| Formula | Space group | Method | Remark | Result |
|---|---|---|---|---|
| BiLa on an amorphous silica substrate | - | ML-r²SCAN | a learned potential made the glass; this method failed a lab check | effective metal work function 3.17 eV |
| niobium oxyphosphate | P42, tetragonal | ML-HSE06, on the structure from r2SCAN | - | ε∞ (HSE06) 3.56 |